Machine-learning estimates, not calculations

* cubic PrHg(111) on top of cubic NdCd(111): ML-estimated r2SCAN+rVV10 interfacial work of separation 2.55 J/m²
* hexagonal Ti(0001) on top of HfO2(011) (Pbca): ML-estimated r2SCAN+rVV10 (remark: this method failed a lab check: work of separation) interfacial work of separation 2.71 J/m²
* cubic BeS(110) on top of orthorhombic Zn2SnO4(010) [spinel (110)]: ML-estimated r2SCAN+rVV10 interfacial work of separation 1.67 J/m²
* tetragonal Ni2B(101) on top of cubic Mg2Sn(110): ML-estimated r2SCAN+rVV10 (remark: this method failed a lab check: work of separation) interfacial work of separation 2.54 J/m²